monoclinic Ca3PSe6 (P21/m, #11) by ML-r2SCAN+rVV10 -> B 38 GPa
monoclinic TiPd3WS15 (C2/m, #12) by ML-DFT (r2SCAN) -> B 24 GPa
tetragonal SrAl2O2 (I4/mmm, #139) by ML-r2SCAN+rVV10 -> B 74 GPa
monoclinic Ag5Te2Se (C2/c, #15) by ML-r2SCAN+rVV10 -> B 46 GPa
C12H8O2S (Pm-3m) by ML-DFT (r2SCAN) -> B 22 GPa
monoclinic Mn3TiN3 (P2/m, #10) by ML-DFT (r2SCAN) -> B 148 GPa
Y16Cu7Bi6Se14 (P4mm) by ML-DFT (r2SCAN) -> B 72 GPa
Mg2WTaP4 (C2/m) by ML-DFT (r2SCAN) -> B 117 GPa
triclinic C4H14CaN2S7 (P-1, #2) by ML-r2SCAN+rVV10 -> B 15 GPa
cubic TaWCr2 (Fm-3m, #225) by ML-DFT (r2SCAN) -> B 253 GPa
tetragonal Mg2ZnGa8 (P4/mmm, #123) by ML-DFT (r2SCAN) -> B 58 GPa
triclinic ZnAlGaTe2Se2 (P1, #1) by ML-r2SCAN+rVV10 -> B 41 GPa
tetragonal Li2Mg8Sc3CdCu6 (P-4m2, #115) by ML-DFT (r2SCAN) -> B 61 GPa
triclinic La11Zn4O26 (P-1, #2) by ML-r2SCAN+U -> B 115 GPa
tetragonal MnCoTi2 (P4/mmm, #123) by ML-DFT (r2SCAN) -> B 175 GPa
La3Cu2Ag2 (C2/m) by ML-DFT (r2SCAN) -> B 52 GPa
trigonal GdTi4InSn2Hg2 (P3m1, #156) by ML-DFT (r2SCAN) -> B 84 GPa
monoclinic GaV2O6 (C2/m, #12) by ML-DFT (r2SCAN) -> B 120 GPa
trigonal Al4Cr6Si11Ru2 (P-3m1, #164) by ML-DFT (r2SCAN) -> B 183 GPa
trigonal SrHfTeO6 (P-31c, #163) by ML-DFT (r2SCAN) -> B 88 GPa
rhombohedral Ti2IrN (R3m, #160) by ML-DFT (r2SCAN) -> B 245 GPa
trigonal Nd6MgSn2S14 (P3, #143) by ML-DFT (r2SCAN) -> B 61 GPa
monoclinic Sr2Zn2Sn (C2/m, #12) by ML-DFT (r2SCAN) -> B 35 GPa
orthorhombic Zr6In5Al (Immm, #71) by ML-DFT (r2SCAN) -> B 102 GPa